| Compound | Space group | Theory | Remark | Result |
|---|---|---|---|---|
| tetragonal Mn2Au(001) deposited on cubic SiC2N4(100) | - | ML-r2SCAN+rVV10 | this method failed a lab check | work of interfacial separation 1.55 J/m² |
| monoclinic MgMoO4(110) deposited on hexagonal NiSb(0001) | - | ML-r2SCAN+rVV10 | this method failed a lab check | work of interfacial separation 1.06 J/m² |
| cubic SrTl(110)/cubic InSb(111)B contact, lattice match 2 | - | ML-r2SCAN+rVV10 with HSE06 band edges | this method failed a lab check | n-type Schottky barrier height -0.15 eV |
| hexagonal Co5Ga4Cr5Mn6 | P63mc | ML-DFT (r2SCAN) | - | bulk modulus B0 118 GPa |